Estimates from a network trained on simulations for materials that may not exist.

With ML-r2SCAN+rVV10, we obtain for melt-quenched amorphous GeSbS (atomic ratio Ge:Sb:S = 43:13:44) (remark: a learned potential made the glass) a Young's modulus of 35.8 GPa.

With ML-r2SCAN+rVV10, we obtain for melt-quenched amorphous Zr27.3La7.3O65.5 (remark: a learned potential made the glass) a Young's modulus of 123 GPa.

With ML-DFT (r2SCAN), we obtain for a-CoZrSiB (atomic ratio Co:Zr:Si:B = 52:21:9:18) (remark: a learned potential made the glass; the modulus is about 15% above a fully relaxed glass's) a Young's modulus of 163 GPa.

With ML-r2SCAN+rVV10, we obtain for melt-quenched amorphous AsTeSe (atomic ratio As:Te:Se = 9:62:29) (remark: a learned potential made the glass) a Young's modulus of 17.6 GPa.

With ML-DFT (r2SCAN), we obtain for amorphous Fe48B43Mo9 (remark: a learned potential made the glass; the modulus is about 15% above a fully relaxed glass's) a Young's modulus of 231 GPa.

Calculations on melt-quenched amorphous N:H (87 at.% N and 13 at.% H, density 2.182 g/cm³) with ML-r2SCAN+rVV10 (remark: a learned potential made the glass) yield a Young's modulus of 110 GPa.

Calculations on melt-quenched amorphous Nb20.6B11.1O68.3 with ML-r2SCAN+rVV10 (remark: a learned potential made the glass) yield a Young's modulus of 58 GPa.

Calculations on melt-quenched amorphous GeSbTe (atomic ratio Ge:Sb:Te = 24:36:40) with ML-r2SCAN+rVV10 (remark: a learned potential made the glass) yield a Young's modulus of 26.7 GPa.